# Machine-learning estimates for real and hypothetical materials (not simulated directly)

With ML-DFT-r2SCAN, we obtain for NaPb2NpS6 (R3) a splitting between the top valence band and the next same-spin band of 0.101 eV. With ML-r²SCAN+U, we obtain for Ca2Cs2FeF12 (P-1) a splitting between the top valence band and the next same-spin band of 0.064 eV. With ML-r²SCAN+U, we obtain for Co2CeMoF8 (P6_3mc) a splitting between the top valence band and the next same-spin band of 0.018 eV. With ML-r²SCAN+rVV10, we obtain for RbOsBr2Cl6F6 (Pbca) a splitting between the top valence band and the next same-spin band of 0.003 eV. With ML-r²SCAN+U, we obtain for Co(PF6)2 (P-3c1) a splitting between the top valence band and the next same-spin band of 0.003 eV. With ML-r²SCAN+U, we obtain for Al2FeTiO6 (P-1) a splitting between the top valence band and the next same-spin band of 0.767 eV. Calculations on KRbTi2Ni4Cl16 (P-1) with ML-r²SCAN+U+rVV10 yield a splitting between the top valence band and the next same-spin band of 0.057 eV. Calculations on TlCeSe2 (R-3m) with ML-r²SCAN+rVV10 yield a splitting between the top valence band and the next same-spin band of 0.788 eV. With ML-r²SCAN+rVV10, we obtain for K2HfPu2S6 (C2/m) a splitting between the top valence band and the next same-spin band of 0.017 eV. Calculations on CuCaF6 (R-3) with ML-r²SCAN+U yield a splitting between the top valence band and the next same-spin band of 0.332 eV. Calculations on Ca3CeScBi4S16 (P3) with ML-r²SCAN+rVV10 yield a splitting between the top valence band and the next same-spin band of 0.778 eV. Calculations on Ba4Cu3SnO9 (Pm-3n) with ML-DFT-r2SCAN yield a splitting between the top valence band and the next same-spin band of 0.004 eV. With ML-r²SCAN+U, we obtain for NiFeInO4 (R3) a splitting between the top valence band and the next same-spin band of 0.007 eV. With ML-r²SCAN+rVV10, we obtain for Fr4RuO4 (P4_2/mnm) a splitting between the top valence band and the next same-spin band of 0.000 eV. With ML-r²SCAN+U, we obtain for CdMn2(PO4)2F2 (P-1) a splitting between the top valence band and the next same-spin band of 0.086 eV. Calculations on AgTl2MoF6 (Fm-3m) with ML-r²SCAN+U yield a splitting between the top valence band and the next same-spin band of 0.006 eV. Calculations on SrMn3CrCoO8 (P2_1) with ML-r²SCAN+U yield a splitting between the top valence band and the next same-spin band of 0.021 eV. With ML-r²SCAN+U, we obtain for Mn2GaUO6 (P2_1/c) a splitting between the top valence band and the next same-spin band of 0.001 eV. With ML-DFT-r2SCAN, we obtain for NaGdZrWS6 (P2_1) a splitting between the top valence band and the next same-spin band of 0.019 eV. Calculations on Al8VBi4Mo3O32 (Pc) with ML-DFT-r2SCAN yield a splitting between the top valence band and the next same-spin band of 0.159 eV. Calculations on BaPu2F8 (P-1) with ML-r²SCAN+U yield a splitting between the top valence band and the next same-spin band of 0.006 eV. Calculations on RbNi2O6 (C2/c) with ML-r²SCAN+U yield a splitting between the top valence band and the next same-spin band of 0.029 eV. With ML-r²SCAN+U, we obtain for CrSnWO6 (P4_2nm) a splitting between the top valence band and the next same-spin band of 0.068 eV. Calculations on Sr2YNi2GaO7 (Cc) with ML-r²SCAN+U yield a splitting between the top valence band and the next same-spin band of 0.047 eV. With ML-r²SCAN+U, we obtain for Ca2MnAsO6 (P21/m) a splitting between the top valence band and the next same-spin band of 0.063 eV. With ML-r²SCAN+U, we obtain for CuReF6 (R-3) a splitting between the top valence band and the next same-spin band of 0.028 eV. With ML-r²SCAN+U, we obtain for MgMoO3 (P-1) a splitting between the top valence band and the next same-spin band of 0.060 eV. Calculations on Zn3TiMo2O9 (C2) with ML-r²SCAN+U yield a splitting between the top valence band and the next same-spin band of 0.032 eV. Calculations on Pb10Co2Sn3W5O30 (P-1) with ML-r²SCAN+U yield a splitting between the top valence band and the next same-spin band of 0.074 eV. With ML-DFT-r2SCAN, we obtain for AgNpV2O8 (C2/m) a splitting between the top valence band and the next same-spin band of 0.164 eV. With ML-DFT-r2SCAN, we obtain for Gd(ZrN2)F (R-3) a splitting between the top valence band and the next same-spin band of 0.195 eV. Calculations on CrGeSbO6 (P-1) with ML-r²SCAN+U yield a splitting between the top valence band and the next same-spin band of 0.133 eV.